Estimated by a model fitted to DFT

ML-predicted r2SCAN+rVV10 run on Si-terminated Mo3Si(110) (A15 type) covered by Re(0001) (remark: this method has passed no lab check, and failed one on pairs that react) finished: work of separation = 4.82 J/m2
ML-predicted r2SCAN+rVV10 run on trigonal PtSe2(0001)/L12 VRh3(100) interface finished: work of separation = 2.26 J/m2
ML-predicted r2SCAN+rVV10 run on I4/mcm Ta2B(001) on P-43m Cu3TaSe4(100) (remark: this method failed a lab check: work of separation) finished: work of separation = 1.57 J/m2
ML-predicted r2SCAN+rVV10 run on cubic YSb(100)/MAX-phase Ti2AlN(10-10) interface finished: work of separation = 1.15 J/m2
ML-predicted r2SCAN+rVV10 run on hexagonal WB2(0001)/cubic Co2MnGa(111) interface finished: work of separation = 5.36 J/m2
ML-predicted r2SCAN+rVV10 run on I4/mcm TiSb2(110) on P3221 SiO2(10-10) (remark: this method failed a lab check: work of separation) finished: work of separation = 2.23 J/m2
ML-predicted r2SCAN+rVV10 run on fcc Cu(100)/rhombohedral PdCoO2(0001) interface finished: work of separation = 4.52 J/m2
ML-predicted r2SCAN+rVV10 run on trigonal BiPO4(10-10)/zircon-type TbVO4(100) interface finished: work of separation = 0.98 J/m2
ML-predicted r2SCAN+rVV10 run on cubic ZrRh3(100)/cubic BaNbO3(100) interface finished: work of separation = 3.19 J/m2
ML-predicted r2SCAN+rVV10 run on tetragonal Mo5Ge3(110)/D022 NbGa3(101) interface finished: work of separation = 3.54 J/m2
ML-predicted r2SCAN+rVV10 run on Im-3m K(110) on P63/mmc Ti2AlN(0001) finished: work of separation = 1.04 J/m2
ML-predicted r2SCAN+rVV10 run on cubic CdTe(100)/cubic RbCaF3(100) interface finished: work of separation = 0.5 J/m2
ML-predicted r2SCAN+rVV10 run on SiO2(0001) (quartz structure) covered by Y(0001) (remark: this method failed a lab check: a work of adhesion's change between two substrates) finished: work of separation = 0.37 J/m2
ML-predicted r2SCAN+rVV10 run on β′-TaRu(101)/monoclinic TiO(20-1) interface finished: work of separation = 3.45 J/m2
ML-predicted r2SCAN+rVV10 run on δ-Ni2Si(001)/hexagonal Ni3N(11-21) interface finished: work of separation = 3.93 J/m2
ML-predicted r2SCAN+rVV10 run on face-centered cubic Ni(111)/cubic LaSb(100) interface finished: work of separation = 2.36 J/m2
ML-predicted r2SCAN+rVV10 run on Sr(111) on HfSi(111) (FeB structure) (remark: this method has passed no lab check, and failed one on pairs that react) finished: work of separation = 1.62 J/m2
ML-predicted r2SCAN+rVV10 run on Immm V3B4(110) on Pnma Pt2Ge3(100) finished: work of separation = 3.09 J/m2
ML-predicted r2SCAN+rVV10 run on R-3 Mo3Te4(10-11) on Pm-3m Sr3SnO(100) finished: work of separation = 1.72 J/m2
ML-predicted r2SCAN+rVV10 run on Pm-3m YAg(110) on R-3m NaInSe2(11-20) (remark: this method failed a lab check: work of separation) finished: work of separation = 1.86 J/m2
ML-predicted r2SCAN+rVV10 run on cubic LaRh2(111)/hexagonal La10Si8O3(10-10) interface finished: work of separation = 2.56 J/m2
ML-predicted r2SCAN+rVV10 run on ZrC(110) (rock salt type) covered by Ti(0001) (remark: this method has passed no lab check, and failed one on pairs that react) finished: work of separation = 4.89 J/m2
ML-predicted r2SCAN+rVV10 run on cubic Rb2O(111)/antifluorite Li2O(111) interface finished: work of separation = 0.23 J/m2
ML-predicted r2SCAN+rVV10 run on P63/mmc Ta2GaC(0001) on C2/m SrBi2O4(100) (remark: this method failed a lab check: work of separation) finished: work of separation = 1.36 J/m2
ML-predicted r2SCAN+rVV10 run on ilmenite-type CaSnO3(0001)/palmierite-type Ba3P2O8(0001) interface finished: work of separation = 1.53 J/m2
ML-predicted r2SCAN+rVV10 run on R-3m YOF(0001) on P-3m1 CaMg2As2(0001) finished: work of separation = 0.45 J/m2
ML-predicted r2SCAN+rVV10 run on TaN(10-11) (P-6m2)/cubic RuAl(111) interface finished: work of separation = 4.8 J/m2
ML-predicted r2SCAN+rVV10 run on α-Al(100)/trigonal BaMg2Bi2(0001) interface (remark: this method failed a lab check: work of separation) finished: work of separation = 0.85 J/m2
ML-predicted r2SCAN+rVV10 run on Pm-3m ThRh3(100) on Fdd2 Sr3As4(110) (remark: this method failed a lab check: work of separation) finished: work of separation = 3.53 J/m2
ML-predicted r2SCAN+rVV10 run on orthorhombic AgCu2PS4(010)/orthorhombic MoO3(100) interface finished: work of separation = 0.23 J/m2
ML-predicted r2SCAN+rVV10 run on bcc Nb(110)/orthorhombic TaVO5(010) interface (remark: this method failed a lab check: work of separation) finished: work of separation = 2.29 J/m2
ML-predicted r2SCAN+rVV10 run on monoclinic Sr2Ru3O10(10-1)/tetragonal W2B(001) interface finished: work of separation = 5.79 J/m2